These calculated values have been blurred a little, so none is exact.

Applied to the Si0.5Ge0.5/Si(110) heterojunction with Te on an interfacial Ge or Si site (at a coverage of 0.6 × 10¹⁴ atoms cm⁻²) (remark: the alloy is an ordered stand-in), approximate DFT-r2SCAN gives the segregation energy relative to bulk silicon as about -0.06 eV.
This section concerns O in an interfacial interstitial site of the Si-on-Si0.75Ge0.25(001) heterostructure (at a coverage of 0.83 × 10¹⁴ atoms cm⁻²) (remark: the alloy is an ordered stand-in; a nearly equal site gives another shift), whose segregation energy relative to bulk silicon in approximate DFT-r2SCAN is about -0.04 eV.
This section concerns interstitial Ni (Ni_i) diffusion in yttria (Ia-3, bixbyite, net charge 0), whose E_m (3D) in approximate DFT-r2SCAN is 1.70 eV.
Approximate r2SCAN (VASP, relaxed) segregation energy E_seg from the bulk for Sb-doped a-Ti0.50Si0.50/Si contact sample 11 (dopant on Si site 4, layer 2, coordination: 3 Ti + 2 Si): about -1.39 eV.
Evaluating the work of separation for the B1 LiF(100)/rhombohedral InSe(0001) interface with approximate r2SCAN+rVV10 gives about 0.94 J/m^2.
[approximate DFT-HSE06] The binding energy E_b (energy released on pairing) for neutral defects for a Zn_Ga-Mg_Ga pair in gallium nitride is 0.3 eV.
The approximate DFT-r2SCAN value of the charge-state transition level (2+/0) referenced to the VBM for a H_i-Ga_Zn pair in IGZO (P2/m, chemically ordered alloy) (remark: at or just beyond a band edge in HSE06) is about 1.8 eV.
For a F_C-Al_Si pair in 4H-silicon carbide, the binding energy E_b (energy released on pairing) for neutral defects at the approximate DFT-HSE06 level of theory is about 3.67 eV.
The short answer is that the approximate DFT-HSE06 E_m (3D) for diffusion of the Sc_Cd-V_Cd complex in cadmium telluride (singly negative) is 1.16 eV.
The approximate DFT-r2SCAN functional places the binding energy E_b (energy released on pairing) for (La_Hf-Mg_Hf)^{3-} from La_Hf^{-} + Mg_Hf^{2-} for a Mg_Hf-La_Hf pair in monoclinic hafnia at about -0.16 eV.
The approximate DFT-HSE06 number for the interfacial segregation energy relative to bulk GaSb of Cu as an interstitial at the interface of InAs on GaSb(001) (1.33×10¹⁴ per cm²) is -0.09 eV.
In approximate DFT-r2SCAN, the migration barrier E_m in the [0 0 1] direction associated with interstitial In (In_i) diffusion in germania (P3_121, α-quartz, singly positive) (remark: The lowest form's or the saddle's largest moves, in the smaller cell and then in HSE06, add up to over 0.8 Å, so HSE06's value is less sure) is about 1.1 eV.
For P for Si in plane 5 (site 3, with 1 Ge and 3 Si as neighbours) at a contact of amorphous Ti0.50(Si,Ge)0.50 on Si0.5Ge0.5, wide sample 3, approximate r2SCAN (VASP, unrelaxed) gives the electron injection barrier shift as -0.43 eV.
Within approximate DFT-HSE06, the conduction-band offset (In0.5Ga0.5As minus InP) for the interface of In0.5Ga0.5As on InP(001) comes to -0.29 eV.
If approximate DFT-r2SCAN is used for a V_S-V_S pair in cubic zinc sulphide, the resulting charge-state transition level (2+/0) referenced to the VBM is about 1.32 eV.
Modelling Zr on Y's site next to interstitial H in cubic Y2O3 (Ia-3) with approximate DFT-HSE06, one finds that the binding energy E_b (energy released on pairing) for neutral defects is about 3.9 eV.
